# Output of a DFT surrogate for known or invented materials (not simulated directly)

formula	space group	system	method	result
ThSn2O6	P31	-	ML-r²SCAN+rVV10	average lattice thermal conductivity κ_L at room temperature without isotope scattering (Boltzmann transport equation, r2SCAN) 7.0 W/(m·K)
rhombohedral Sc6WO12	R-3	temperature: 300	ML-r2SCAN	average lattice thermal conductivity κ_L at room temperature without isotope scattering (Boltzmann transport equation, r2SCAN) 5.7 W/(m·K)
cubic PtSeS	P2_13	calculated at 300 K	ML-r2SCAN	lattice contribution to thermal conductivity in the isotopically pure limit 20.6 W/(m·K)
monoclinic GdY(AsO4)2	P2_1/c	calculated at 300 K	ML-r2SCAN	lattice contribution to thermal conductivity in the isotopically pure limit 2.88 W/(m·K)
Ag2InAlTe4	Cmc21	-	ML-r2SCAN	average lattice thermal conductivity κ_L at room temperature without isotope scattering (Boltzmann transport equation, r2SCAN) 1.33 W/(m·K)
monoclinic Ga2SbP	Pm	calculated at 300 K	ML-r²SCAN+rVV10	lattice contribution to thermal conductivity in the isotopically pure limit 24.6 W/(m·K)
triclinic Ba6Ti6Ge3N2O28	P-1	calculated at 300 K	ML-r2SCAN	lattice contribution to thermal conductivity in the isotopically pure limit 1.81 W/(m·K)
CsScS2	R-3m	at 300 K	ML-r2SCAN	lattice contribution to thermal conductivity in the isotopically pure limit 3.8 W/(m·K)
triclinic Au2HgSiSe2S2	P-1	calculated at 300 K	ML-r2SCAN	lattice contribution to thermal conductivity in the isotopically pure limit 0.69 W/(m·K)
cubic Sr4B6O12Te	I-43m	-	ML-r2SCAN	average lattice thermal conductivity κ_L at room temperature without isotope scattering (Boltzmann transport equation, r2SCAN) 2.30 W/(m·K)
tetragonal MgCdZn2S4	I-42m	temperature: 300	ML-r2SCAN	average lattice thermal conductivity κ_L at room temperature without isotope scattering (Boltzmann transport equation, r2SCAN) 11.2 W/(m·K)
triclinic Hf4Sc4VO15	P1	calculated at 300 K	ML-r2SCAN	lattice contribution to thermal conductivity in the isotopically pure limit 6.2 W/(m·K)
monoclinic Li5Cu(PO4)2	Pm	-	ML-r2SCAN	average lattice thermal conductivity κ_L at room temperature without isotope scattering (Boltzmann transport equation, r2SCAN) 3.5 W/(m·K)
BaCa(CO3)2	P321	at 300 K	ML-r2SCAN	lattice contribution to thermal conductivity in the isotopically pure limit 1.58 W/(m·K)
monoclinic AgCuF3	P2_1/m	calculated at 300 K	ML-r2SCAN	lattice contribution to thermal conductivity in the isotopically pure limit 1.30 W/(m·K)
tetragonal Ca3Ga2N4	I4_1/acd	temperature: 300	ML-r2SCAN	average lattice thermal conductivity κ_L at room temperature without isotope scattering (Boltzmann transport equation, r2SCAN) 3.03 W/(m·K)
monoclinic Sc4Zn3WN8	C2/m	calculated at 300 K	ML-r2SCAN	lattice contribution to thermal conductivity in the isotopically pure limit 5.4 W/(m·K)
orthorhombic GaCrO3	Pnma	calculated at 300 K	ML-r²SCAN+U	lattice contribution to thermal conductivity in the isotopically pure limit 9.0 W/(m·K)
cubic Lu3Cu3As4	I-43d	-	ML-r2SCAN	average lattice thermal conductivity κ_L at room temperature without isotope scattering (Boltzmann transport equation, r2SCAN) 1.94 W/(m·K)
monoclinic NaMnP3O9	Cc	calculated at 300 K	ML-r2SCAN	lattice contribution to thermal conductivity in the isotopically pure limit 1.31 W/(m·K)
orthorhombic Cu2CdSiTe4	P2_12_12_1	calculated at 300 K	ML-r2SCAN	lattice contribution to thermal conductivity in the isotopically pure limit 3.00 W/(m·K)
K3AsSe3	P213	at 300 K	ML-r²SCAN+rVV10	lattice contribution to thermal conductivity in the isotopically pure limit 0.39 W/(m·K)
Mg5Be15Te4Se16	P3m1	-	ML-r²SCAN+rVV10	average lattice thermal conductivity κ_L at room temperature without isotope scattering (Boltzmann transport equation, r2SCAN) 21.4 W/(m·K)
ZnVP2O7	C2/m	at 300 K	ML-r²SCAN+U	lattice contribution to thermal conductivity in the isotopically pure limit 2.98 W/(m·K)